Surrogate-model predictions

Crystal	Case	Functional	Remark	Result
4H-SiC	S on C's site next to Sr on Si's site	ML-HSE06	shallow levels aren't counted	energy of the +2/+1 transition above the valence band top 0.44 eV
monoclinic HfO2	Ca on Hf's site next to P on Hf's site	ML-HSE06	shallow levels aren't counted	position of the -1/-3 level above the VBM 4.51 eV